Properties predicted by machine learning.

Calculations on tetragonal indium(III) phosphate (space group P4_2/m, tetragonal) with ML-DFT (r2SCAN) yield a reflectance below the gap of 0.075.
Calculations on Mg2Sc4Ga4Ir8Se (space group P4/mmm) with ML-DFT (r2SCAN) yield a permittivity at 633 nm (ε1) of 0.3.